These calculated values have been blurred a little, so none is exact

compound  symmetry  case  theory  remark  result
diamond cubic Si  Fd-3m  Au atom occupying a Si site paired with a Te_Si substitution  approximate HSE06  -  reaction energy gain for Au_Si(-1) + Te_Si(0) → Au_Si–Te_Si(-1) 1.86 eV
2H-WS2  P63/mmc  Cl_S-N_S complex  approximate HSE06  -  binding energy of the pair in charge state 0 0.9 eV
wurtzite GaN  -  complex of a Mn_Ga substitution and a N interstitial  approximate HSE06  -  binding energy of the pair in charge state -1 1.68 eV
bixbyite Sc2O3  -  Mg_Sc-Mg_Sc pair  approximate HSE06  -  Fermi-level-dependent binding energy at mid-gap -0.5 eV
α-quartz SiO2  -  Sn replacing a Si atom paired with Sn replacing a Si atom  approximate HSE06  -  complex binding energy with E_F at the conduction band's bottom -1.28 eV
InGaZnO4  P2/m  N on O's site next to a vacancy of O, an ordered alloy  approximate HSE06  N_O–v_O(+6) may not be converged; N_O(+4) may not be converged  pair binding energy (N_O(+4) + v_O(+2) → N_O–v_O(+6)) -1.61 eV
hafnon, HfSiO4  -  substitutional Al on the Si site and one Si atom in place of a host Hf atom on neighbouring sites  approximate HSE06  Al_Si–Si_Hf can rearrange into a lower defect  charge-conserving binding energy for Al_Si(-1) + Si_Hf(0) → Al_Si–Si_Hf(-1) 0.5 eV
c-BN  -  C_N-Mg_B pair  approximate HSE06  -  binding energy for E_F pinned at the valence band's top 1.29 eV
HfO2  Pca21  Ti on Hf's site next to interstitial H  approximate HSE06  -  energy lowering upon pairing, Ti_Hf(-1) + H_i(+1) → Ti_Hf–H_i(0) 0.42 eV
zinc-blende GaP  -  nearest-neighbour configuration of N occupying one P site and substitutional N on the P site  approximate HSE06  -  neutral binding energy 0 eV
wurtzite AlN  -  single Mg atom replacing Al immediately neighbouring Ge substituting for Al  approximate HSE06  -  binding energy (positive if they attract) (Ge_Al(-1) + Mg_Al(-1) → Ge_Al–Mg_Al(-2)) 0.08 eV
cubic CaF2  -  interstitial H atom and the F interstitial on neighbouring sites  approximate HSE06  -  binding energy of the +1 complex 0.21 eV
beta-Si3N4  P63/m  C at a site normally held by N next to O occupying one N site  approximate HSE06  the host may rearrange around O_N(0)  binding energy in the neutral charge state 3.35 eV
hexagonal La2O3  P-3m1  Sr occupying one La site immediately neighbouring Zr on the La sublattice  approximate HSE06  -  binding energy associated with Sr_La(-1) + Zr_La(-1) → Sr_La–Zr_La(-2) -0.38 eV
diamond-cubic Ge  -  extra, interstitial O atom beside the Ge vacancy  approximate HSE06  -  fixed-charge binding energy (q = 0) 1.82 eV
zinc-blende InP  -  single In vacancy and the Zn-on-In substitution side by side  approximate HSE06  Zn_In–v_In(0) can rearrange into a lower defect; the host may rearrange around Zn_In–v_In(0); Zn_In–v_In can rearrange into a lower defect; v_In(0) can rearrange into a lower defect; the host may rearrange around v_In(0); v_In can rearrange into a lower defect  binding energy of the neutral pair 2.02 eV
2H-WSe2  P63/mmc  Se monovacancy and O occupying one Se site on neighbouring sites  approximate HSE06  -  binding energy in the neutral charge state 0.48 eV
4H-SiC  P63mc  As in place of one Si atom next to a Sc atom occupying a Si site  approximate HSE06  -  binding energy with the Fermi level at the valence band's top 0.1 eV
Hf0.5Zr0.5O2 in hafnia's polar orthorhombic form, with Hf and Zr in alternate (001) planes  -  complex of a Sr_Hf substitution and an oxygen vacancy  approximate HSE06  the host may rearrange around Sr_Hf–v_O(+2)  energy lowering upon pairing, Sr_Hf(0) + v_O(+2) → Sr_Hf–v_O(+2) 1.07 eV
zinc-blende CdTe  F-43m  nearest-neighbour configuration of a single Cd vacancy and P occupying one Te site  approximate HSE06  P_Te–v_Cd(+3) can rearrange into a lower defect; P_Te–v_Cd can rearrange into a lower defect; the host may rearrange around P_Te(+1)  defect-pair binding energy for P_Te(+1) + v_Cd(0) + 2 h⁺ → P_Te–v_Cd(+3) 1.88 eV
α-Al2O3  R-3c  yttrium in place of one aluminum atom beside carbon at an oxygen site  approximate HSE06  -  energy lowering upon pairing, C_O(0) + Y_Al(0) → C_O–Y_Al(0) 0.44 eV
monoclinic Ga2O3  -  C_O-V_O complex  approximate HSE06  C_O–v_O(+6) may not be converged; the host may rearrange around C_O–v_O(+6); C_O(+5) may not be converged  binding energy (Fermi level at the host's own trapped hole's level) -2.48 eV
wurtzite ZnO  -  Na substituting for Zn and the Cu_Zn substitutional defect side by side  approximate HSE06  a level of Na_Zn may be missing  pair binding energy at total charge -1 0.01 eV
CuAu-I ordered InGaAs2  P-4m2  Si_In substitutional defect directly beside the H_i defect, an ordered alloy  approximate HSE06  -  energy lowering upon pairing, Si_In(+1) + H_i(+1) → Si_In–H_i(+2) -0.56 eV
monoclinic ZrO2  P21/c  single O interstitial as a nearest neighbour of the Nb-on-Zr substitution  approximate HSE06  -  energy gain upon Nb_Zr(+1) + O_i(-2) → Nb_Zr–O_i(-1) 0.46 eV
zinc-blende GaAs  F-43m  nearest-neighbour configuration of S occupying one As site and the Si-on-As substitution  approximate HSE06  -  binding energy (Fermi level at the valence band's top) 0.13 eV
cubic diamond (C)  -  S at a C site paired with Sn replacing a C atom  approximate HSE06  S_C–Sn_C(0) has rearranged away from the named sites; the host may rearrange around S_C–Sn_C(0); S_C–Sn_C(0) may not be converged  neutral binding energy 0.28 eV
c-In2O3  -  single Si atom replacing In and interstitial O side by side  approximate HSE06  -  fixed-charge binding energy (q = +1) 1 eV
rutile SnO2  -  Sb at a site normally held by Sn as a nearest neighbour of a vacancy left by a missing Sn atom  approximate HSE06  the host may rearrange around Sb_Sn–v_Sn(0); Sb_Sn–v_Sn can rearrange into a lower defect; the host may rearrange around v_Sn(-1); v_Sn can rearrange into a lower defect  complex binding energy for total charge 0 1.33 eV